Crystal; Space group; Theory; E_surf [J/m^2]
La12ZnSi5(001) surface; Immm; ML-r2SCAN; 0.82
WMo2N3(10-12) surface; P63/mcm; ML-PBEsol; 2.61